Machine-learning estimates (not first-principles results).

With ML-r2SCAN+rVV10 with HSE06 band edges, we obtain for single-layer ZrS₂ supported on Cr (110) (remark: this method failed a lab check) an n-type Schottky barrier height of 0.65 eV.